Calculated results with some random noise added

Formula  Case  Functional  Fixed-charge binding energy for F_N(0) + P_N(0) → F_N–P_N(0) [eV]
wurtzite GaN  single P atom replacing N and F occupying one N site on neighbouring sites  approximate HSE06  0.4